Compound	Symmetry	Method	Electronic permittivity
Sc8TlCu7O16	Cmc21	ML-r2SCANh	5.1
Sr5ThTi4O15	R-3m	ML-HSE06 hybrid DFT	4.8